Values estimated by a neural network for possibly hypothetical materials (not calculations):

At the ML-r²SCAN level, AuZn2Zr (P4/mmm) shows an incompressibility of 124 GPa.